Surrogate-model predictions

AgMg(110) on N-ended Ti3AlN(001) (antiperovskite structure) | surrogate r²SCAN+rVV10 (remark: this method has passed no lab check, and failed one on pairs that react) | work of separation 1.92 J/m²